Surrogate-model predictions

monoclinic HfO2 (P21/c), Be_Hf-H_i pair
functional: ML-HSE06
remark: shallow levels aren't counted
ε(-1/-3) above the valence band maximum: 4.82 eV